# Values estimated by a neural network

ML-r2SCAN+rVV10 with HSE06 band edges run on film of PtIn₂ (111) [Fm3̄m] on TlCl (110) [Pm3̄m] (remark: this method failed a lab check) finished: Schottky barrier height for electrons = 0.25 eV
ML-r2SCAN with HSE06's shift run on amorphous Hf45Sr30Pt25 oxide (remark: a learned potential made the glass; this method failed a lab check) finished: estimated Tauc optical gap = 4.23 eV